compound, functional, remark, CBO (KNbO3 − Ba0.5Sr0.5TiO3) [eV]
Ba0.5Sr0.5TiO3/KNbO3 on LaInO3(001), an ML model of a dielectric-dependent hybrid+SOC, this method failed a lab check, -0.5